1. C9H7I2Mo [P-1]: ML-r2SCAN+rVV10 (remark: without LO-TO splitting) highest phonon wavenumber at q = 0 (without LO–TO splitting) 3129 cm^-1
2. Sr4GaTaO8 [Cmmm]: ML-DFT (r2SCAN) (remark: without LO-TO splitting) highest phonon wavenumber at q = 0 (without LO–TO splitting) 837 cm^-1
3. InCuF5 [C2/c]: ML-DFT (r2SCAN) (remark: without LO-TO splitting) highest phonon wavenumber at q = 0 (without LO–TO splitting) 586 cm^-1
4. Ta3FeGeB3P9 [Cm]: ML-DFT (r2SCAN) (remark: without LO-TO splitting) highest phonon wavenumber at q = 0 (without LO–TO splitting) 672 cm^-1